Crystal & Symmetry & System & Functional & Isochoric heat capacity [MJ/(m³ K)] \\
\hline
CrIrF6 & R-3 & at 300 K & ML-r²SCAN+U & 2.81 \\
CoCuF$_{4}$ & P2$_{1}$/c, monoclinic & T = 300 K & ML-r²SCAN+U & 3.07 \\